Estimated by a model fitted to DFT

Interstitial vanadium diffusion in HfSiO$_4$ (space group I4$_1$/amd) (zircon-type, +3 charge state) was studied in ML-DFT-r2SCAN, where its migration barrier equals 0.84 eV.

Within ML-DFT-r2SCAN, C migration by the interstitial mechanism in Cu2O (space group Pn-3m) (cuprite, charge +2) is found to have a migration barrier of 1.11 eV.